Estimates for ideal, clean interfaces

When Ga2AsP(100) (P-4m2) [zincblende (110)] on Y2Si2O7(110) (C2/m) is calculated with ML-estimated r²SCAN+rVV10, the W_sep is 0.7 J/m².
When YB4(001) (P4/mbm) on PdGa(110) (P213) is calculated with ML-estimated r²SCAN+rVV10, the W_sep is 2.96 J/m².
We ran ML-estimated r²SCAN+rVV10 on Cu2CdGeSe4(001) (I-42m) on MgS(100) (Fm-3m) and found that its W_sep is 0.37 J/m².
We ran ML-estimated r²SCAN+rVV10 on Ag(100) (Fm-3m) on FeRh(100) (Pm-3m) and found that its W_sep is 3.47 J/m².
When SrAg5(10-10) (P6/mmm) on LiGa(110) (Fd-3m) is calculated with ML-estimated r²SCAN+rVV10, the W_sep is 1.47 J/m².
When BaMgF4(010) (Cmc21) on La2O2Te(103) (I4/mmm) is calculated with ML-estimated r²SCAN+rVV10, the W_sep is 0.63 J/m².
We ran ML-estimated r²SCAN+rVV10 on TiSb2(101) (I4/mcm) on In(101) (I4/mmm) and found that its W_sep is 1.17 J/m².
When RbCl(110) (Fm-3m) on GaN(110) (F-43m) is calculated with ML-estimated r²SCAN+rVV10, the W_sep is 0.7 J/m².
When Al(111) (Fm-3m) on LaRh(111) (Cmcm) is calculated with ML-estimated r²SCAN+rVV10, the W_sep is 2.39 J/m².
We ran ML-estimated r²SCAN+rVV10 on Ni(111) (Fm-3m) on BiNbO4(110) (Pnna) (remark: this method failed a lab check: work of separation) and found that its W_sep is 1.55 J/m².
We ran ML-estimated r²SCAN+rVV10 on Pr(0001) (P63/mmc) on Tl(0001) (P63/mmc) and found that its W_sep is 1.72 J/m².
We ran ML-estimated r²SCAN+rVV10 on Ca(001)/BaO-terminated BaTiO3(001) (remark: this method failed a lab check: a work of adhesion's change between two substrates) and found that its W_sep is 0.56 J/m².
When Cu3Al(100) (Pmmn) on Sb2Te3(0001) (R-3m) is calculated with ML-estimated r²SCAN+rVV10 (remark: this method failed a lab check: work of separation), the W_sep is 0.73 J/m².
We ran ML-estimated r²SCAN+rVV10 on C(0001) (P63/mmc) on ZrO2(100) (Pca21) (remark: this method failed a lab check: work of separation) and found that its W_sep is 0.36 J/m².
When HfMo2(110) (Fd-3m) on CaWO4(001) (I41/a) is calculated with ML-estimated r²SCAN+rVV10 (remark: this method failed a lab check: work of separation), the W_sep is 2.05 J/m².
We ran ML-estimated r²SCAN+rVV10 on Li3P(10-10) (P63/mmc) on ZnTe(111)A (F-43m) and found that its W_sep is 0.97 J/m².
We ran ML-estimated r²SCAN+rVV10 on ZrPtGe(100) (Pnma) on Pd7Se2(001) (P21/c) and found that its W_sep is 4.18 J/m².
When MgBr2(0001) (P-3m1) on YNbO4(22-1) (C2/c) is calculated with ML-estimated r²SCAN+rVV10, the W_sep is 0.24 J/m².
We ran ML-estimated r²SCAN+rVV10 on Pnma GdAlO3(001) on Fm-3m RbI(110) and found that its W_sep is 0.37 J/m².
We ran ML-estimated r²SCAN+rVV10 on Pm-3m TbZn(110) on Fm-3m ThN(100) and found that its W_sep is 2.01 J/m².
When ZrB12(100) (Fm-3m) on GeAsSe(001) (Pnna) is calculated with ML-estimated r²SCAN+rVV10 (remark: this method failed a lab check: work of separation), the W_sep is 0.92 J/m².
We ran ML-estimated r²SCAN+rVV10 on ScNi2(111) (Fd-3m) on MoS2(0001) (P63/mmc) (remark: this method failed a lab check: work of separation) and found that its W_sep is 1.64 J/m².
When Im-3m Ta(110) on Pm-3m SrTiO3(110) is calculated with ML-estimated r²SCAN+rVV10 (remark: this method failed a lab check: work of separation), the W_sep is 2.21 J/m².
When HoTl(110) (Pm-3m) on Fe4N(100) (Pm-3m) is calculated with ML-estimated r²SCAN+rVV10, the W_sep is 3.09 J/m².